Rough figures, taken from calculations and perturbed at random.

For diffusion of the Na_Zn-v_Zn complex in wurtzite ZnO (P6₃mc, No. 186, q=-3) (remark: The guest and the vacancy have formal charges of one sign, so they may repel, and be kept together only by the definition), we find the approximate DFT (r2SCAN) migration barrier within the (0 0 1) plane to be 0.6 eV.
With the approximate DFT (r2SCAN) functional, the migration barrier height along [1 0 0] for diffusion of interstitial Ta in rutile SnO₂ (P4₂/mnm, No. 136, q=+5) (remark: r2SCAN's barrier changed by -0.42 eV from the smaller supercell to the larger, so it may not be converged in the cell's size; The lowest form's or the saddle's largest moves, in the smaller cell and then in HSE06, add up to over 0.8 Å, so HSE06's value is less sure) works out to 1.07 eV.
[approximate DFT (r2SCAN)] The migration barrier within the (0 0 1) plane for diffusion of interstitial Ge in wurtzite ZnO (P6₃mc, No. 186, q=+2) (remark: In r2SCAN a form with the displaced host atom further from the guest, or the host further rearranged, lies up to 0.3 eV below the lowest compact form) is about 0.86 eV.
For diffusion of interstitial vanadium in orthorhombic Si₂N₂O (Cmc2₁, No. 36, q=+2, unpaired electrons: 3), approximate DFT (r2SCAN) gives the migration barrier height along [0 0 1] as 0.67 eV.
For the migration barrier within the (0 0 1) plane of diffusion of interstitial Ru in corundum Al₂O₃ (R-3c, No. 167, q=+1, unpaired electrons: 1), approximate DFT (r2SCAN) yields 3.63 eV.
In the approximate DFT (r2SCAN) description of diffusion of interstitial Sb in zinc-blende ZnSe (F-43m, No. 216, q=+1), the 3D migration barrier is about 0.87 eV.
